Estimated by a model fitted to DFT

estimated r²SCAN+rVV10 predicts that NdGa₂(0001) [P6/mmm] on a MgO₂H₂(0001) [P-3m1] substrate (remark: this method failed a lab check: work of separation) has a work of separation of 0.86 J/m².